Properties predicted by machine learning for possibly hypothetical materials.

Q: What does ML-r2SCAN give for NbInFePt₂ [P3₁21, trigonal]?
A: The interconnect figure of merit ρλ is 27.4 ×10⁻¹⁶ Ω m².

Task: estimate the ML-r2SCAN result for CrNbIr₂ [Amm2, orthorhombic].
Answer: interconnect figure of merit ρλ 18.9 ×10⁻¹⁶ Ω m²

Task: estimate the ML-r2SCAN result for Ca₅La₁₅BiRh₃ [P4̄b2, tetragonal].
Answer: interconnect figure of merit ρλ 42.3 ×10⁻¹⁶ Ω m²

Task: estimate the ML-r2SCAN result for chromium(III) selenide (Cr₂Se₃) [P3̄1c, trigonal].
Answer: interconnect figure of merit ρλ 327 ×10⁻¹⁶ Ω m²

Task: estimate the ML-r2SCAN result for TiTaNi₆ [P6̄m2, hexagonal].
Answer: interconnect figure of merit ρλ 18.7 ×10⁻¹⁶ Ω m²

Task: estimate the ML-r2SCAN result for La₅Ga₄In₄ [I4/m, tetragonal].
Answer: interconnect figure of merit ρλ 31.2 ×10⁻¹⁶ Ω m²

Q: What does ML-r2SCAN give for Hf₂TiIn [P4/mmm, tetragonal]?
A: The interconnect figure of merit ρλ is 19.5 ×10⁻¹⁶ Ω m².

Q: What does ML-r2SCAN give for Al₃Fe₃Cu₄Sb₂ [R3̄m, rhombohedral]?
A: The interconnect figure of merit ρλ is 29.0 ×10⁻¹⁶ Ω m².

Q: What does ML-r2SCAN give for BaPdAu₂ [R3̄m, rhombohedral]?
A: The interconnect figure of merit ρλ is 20.4 ×10⁻¹⁶ Ω m².

Q: What does ML-r2SCAN+rVV10 give for In₃S [Imm2, orthorhombic]?
A: The interconnect figure of merit ρλ is 17.9 ×10⁻¹⁶ Ω m².

Task: estimate the ML-r2SCAN+rVV10 result for In₈As₃TeSe₄ [R3̄m, rhombohedral].
Answer: interconnect figure of merit ρλ 19.1 ×10⁻¹⁶ Ω m²

Q: What does ML-r2SCAN give for Cu₁₉Sn₁₆ [P1, triclinic]?
A: The interconnect figure of merit ρλ is 16.1 ×10⁻¹⁶ Ω m².

Q: What does ML-r2SCAN give for Hf₂NiPt₅ [Pbam, orthorhombic]?
A: The interconnect figure of merit ρλ is 83 ×10⁻¹⁶ Ω m².

Task: estimate the ML-r2SCAN result for ZrTiB₃ [Cmcm, orthorhombic].
Answer: interconnect figure of merit ρλ 14.4 ×10⁻¹⁶ Ω m²

Q: What does ML-r2SCAN give for Bi₂Pt₂GaGe₃ [Cm, monoclinic]?
A: The interconnect figure of merit ρλ is 21.4 ×10⁻¹⁶ Ω m².

Task: estimate the ML-r2SCAN result for Nb4NiAuC2 [R-3m].
Answer: interconnect figure of merit ρλ 13.8 ×10⁻¹⁶ Ω m²

Task: estimate the ML-r2SCAN result for MgPd6Al6 [Immm].
Answer: interconnect figure of merit ρλ 15.2 ×10⁻¹⁶ Ω m²

Q: What does ML-r2SCAN give for SrThTiMnP₄ [F4̄3m, cubic]?
A: The interconnect figure of merit ρλ is 62.9 ×10⁻¹⁶ Ω m².

Q: What does ML-r2SCAN give for Rh₅AlGa₄ [P4/mmm, tetragonal]?
A: The interconnect figure of merit ρλ is 17.2 ×10⁻¹⁶ Ω m².

Q: What does ML-r2SCAN give for MgSc₆Ga₂Ag₉ [I4/m, tetragonal]?
A: The interconnect figure of merit ρλ is 17.8 ×10⁻¹⁶ Ω m².

Task: estimate the ML-r2SCAN result for Ba₃Rh₂Zn [P2₁/c, monoclinic].
Answer: interconnect figure of merit ρλ 54.2 ×10⁻¹⁶ Ω m²

Q: What does ML-r2SCAN give for Hf₅TeCu₃ [P6₃/mcm, hexagonal]?
A: The interconnect figure of merit ρλ is 20.1 ×10⁻¹⁶ Ω m².

Task: estimate the ML-r2SCAN result for Sc₄NiIr₈Rh₃ [P4/mmm, tetragonal].
Answer: interconnect figure of merit ρλ 9.4 ×10⁻¹⁶ Ω m²

Q: What does ML-r2SCAN give for La₂AuGa₇ [P4mm, tetragonal]?
A: The interconnect figure of merit ρλ is 32.0 ×10⁻¹⁶ Ω m².